Output of a DFT surrogate for possibly hypothetical materials (not first-principles results)

Compound & Space group & Case & Functional & Remark & Result \\
\hline
RuAlSr2O6 & #225 & - & ML-DFT-r2SCAN & - & me* 1.0 m0 \\
Gd7Mn19Ga21Ni7Ge19 & P2/m & (10-2) surface & ML-DFT-r2SCAN & - & surface formation energy 1.2 J m-2 \\
glassy La20.1Ge16.6Ta1.9O47.2N14.1 & - & - & ML-DFT-r2SCAN & a learned potential made the glass & formation energy -2.5 eV per atom \\
film of Pt2Te3 on β-Ga2O3 (100) & - & - & ML-DFT-r2SCAN & - & energy per unit interface area 1.2 J m-2 \\